Mg4Cu2Ni2Sn3Ge (Ibam); ML-DFT-r2SCAN; ωp: 4.75 eV
Ni₄Pd₄Cu (I4/mmm); ML-DFT-r2SCAN; ωp: 5.66 eV
Na₃PtIn (P-6m2); an ML model of the bands' velocities (r2SCAN, with PBEsol's spin-orbit correction); r2SCAN plasma frequency: 4.58 eV
Sc₁₂W₅C₁₅ (P-62m); ML-DFT-r2SCAN; ωp: 2.01 eV
Ir₂₃Ge₃O₃ (P-1); ML-DFT-r2SCAN; ωp: 2.82 eV
Zr2KTe3 (P-3m1); ML-r2SCAN+rVV10; ωp: 2.56 eV
BaLa₃Mg₄Pd₆ (I-4m2); ML-DFT-r2SCAN; ωp: 2.76 eV
Ba2InAl (P4/mmm); ML-DFT-r2SCAN; ωp: 4.06 eV
BaPd₂Sn₅ (Immm); ML-DFT-r2SCAN; ωp: 4.29 eV
LaPd9Cu3 (C2/m); ML-DFT-r2SCAN; ωp: 3.15 eV
Y₃Ni₃Ga (Cmcm); ML-DFT-r2SCAN; r2SCAN plasma frequency: 3.02 eV
Cu₃Pt₈Ga₂ (P2/m); ML-DFT-r2SCAN; ωp: 4.50 eV